Surrogate-model predictions

We ran estimated hybrid DFT (HSE06) on the boron-lanthanum pair (B_{Al}–La_{Al}) in α-alumina (No. 167) (remark: shallow levels aren't counted) and found that its (3+/2+) triple donor level above the valence band is 0.04 eV.
We ran surrogate hybrid DFT (HSE06) on Br on O's site next to Sn on Ti's site in anatase TiO2 (I41/amd) (remark: shallow levels aren't counted) and found that its (4+/3+) transition level above the valence band is 0.49 eV.
When the fluorine-tungsten pair (F_{O}–W_{Zr}) in monoclinic zirconia is calculated with estimated hybrid DFT (HSE06) (remark: shallow levels aren't counted), the (+/0) donor level above the valence band is 4.5 eV.
When the silicon-lithium pair (Si_{B}–Li_{i}) in cubic boron arsenide (No. 216) is calculated with surrogate hybrid DFT (HSE06) (remark: shallow levels aren't counted), the (2+/0) transition level above the valence band is 1.58 eV.
We ran ML-hybrid DFT (HSE06) on the lutetium-niobium pair (Lu_{Ge}–Nb_{Ge}) in rutile germanium dioxide (remark: shallow levels aren't counted) and found that its (+/0) donor level above the valence band is 0.3 eV.
We ran ML-predicted hybrid DFT (HSE06) on the iron-silicon pair (Fe_{Hf}–Si_{Hf}) in polar orthorhombic hafnium oxide (No. 29) (remark: shallow levels aren't counted) and found that its (0/-) acceptor level above the valence band is 1.45 eV.
We ran estimated hybrid DFT (HSE06) on the boron-vacancy pair (B_{In}–v_{In}) in zinc-blende indium phosphide (remark: shallow levels aren't counted) and found that its (-/2-) double acceptor level above the valence band is 0.7 eV.
We ran estimated hybrid DFT (HSE06) on a pair made of Zn-site K and the Na interstitial in InGaZnO4 (P2/m) (ordered alloy phase) (remark: shallow levels aren't counted) and found that its (+/0) donor level above the valence band is 0.4 eV.
We ran surrogate hybrid DFT (HSE06) on the vacancy-sodium pair (v_{O}–Na_{i}) in c-indium oxide (remark: shallow levels aren't counted) and found that its (3+/2+) triple donor level above the valence band is 2.23 eV.
When the chlorine-lithium pair (Cl_{As}–Li_{i}) in zinc-blende gallium arsenide is calculated with estimated hybrid DFT (HSE06) (remark: shallow levels aren't counted), the (+/-) transition level above the valence band is 1.31 eV.
When the boron-nickel pair (B_{Si}–Ni_{i}) in 4H-silicon carbide is calculated with estimated hybrid DFT (HSE06) (remark: shallow levels aren't counted), the (0/-) acceptor level above the valence band is 1.89 eV.
We ran ML-hybrid DFT (HSE06) on the vacancy-vacancy pair (v_{Ga}–v_{Ga}) in wurtzite gallium nitride (remark: shallow levels aren't counted) and found that its (-/2-) double acceptor level above the valence band is 1.7 eV.
We ran ML-hybrid DFT (HSE06) on the lanthanum-tungsten pair (La_{Hf}–W_{Hf}) in hafnon (hafnium silicate) (remark: shallow levels aren't counted) and found that its (-/2-) double acceptor level above the valence band is 5.89 eV.
When the boron-hydrogen pair (B_{Mo}–H_{i}) in 2H-molybdenum disulfide is calculated with surrogate hybrid DFT (HSE06) (remark: shallow levels aren't counted), the (-/2-) double acceptor level above the valence band is 0.79 eV.
We ran surrogate hybrid DFT (HSE06) on the nitrogen-scandium pair (N_{O}–Sc_{Sr}) in antiferrodistortive strontium titanate (remark: shallow levels aren't counted) and found that its (5+/4+) transition level above the valence band is 1.38 eV.
We ran estimated hybrid DFT (HSE06) on Ag on Si's site next to interstitial vanadium (V, which isn't a vacancy) in diamond cubic Si (Fd-3m) (remark: shallow levels aren't counted) and found that its (0/-) acceptor level above the valence band is 0.92 eV.
When the selenium-sodium pair (Se_{N}–Na_{i}) in wurtzite aluminum nitride (No. 186) is calculated with estimated hybrid DFT (HSE06) (remark: shallow levels aren't counted), the (+/0) donor level above the valence band is 4.66 eV.
We ran estimated hybrid DFT (HSE06) on the manganese-titanium pair (Mn_{B}–Ti_{B}) in cubic BN (boron nitride) (No. 216) (remark: shallow levels aren't counted) and found that its (2+/+) double donor level above the valence band is 0.97 eV.
When the gallium-titanium pair (Ga_{N}–Ti_{Si}) in beta-silicon nitride (No. 176) is calculated with surrogate hybrid DFT (HSE06) (remark: shallow levels aren't counted), the (2-/3-) triple acceptor level above the valence band is 5.52 eV.
We ran ML-hybrid DFT (HSE06) on S on O's site next to interstitial Cr in wurtzite ZnO (P63mc) (remark: shallow levels aren't counted) and found that its (3+/2+) triple donor level above the valence band is 0.58 eV.
When interstitial Co next to interstitial Li in MgO (Fm-3m) is calculated with ML-estimated hybrid DFT (HSE06) (remark: shallow levels aren't counted), the (+/0) donor level above the valence band is 5.49 eV.
When Mg on Zn's site next to interstitial Ni in zinc-blende ZnSe (F-43m) is calculated with surrogate hybrid DFT (HSE06) (remark: shallow levels aren't counted), the (2+/+) double donor level above the valence band is 0.43 eV.
When the indium-nitrogen pair (In_{Be}–N_{i}) in wurtzite beryllium oxide (No. 186) is calculated with ML-hybrid DFT (HSE06) (remark: shallow levels aren't counted), the (3+/2+) triple donor level above the valence band is 0.47 eV.
When the beryllium-lithium pair (Be_{i}–Li_{i}) in alpha-quartz silica is calculated with surrogate hybrid DFT (HSE06) (remark: shallow levels aren't counted), the (3+/+) transition level above the valence band is 3.76 eV.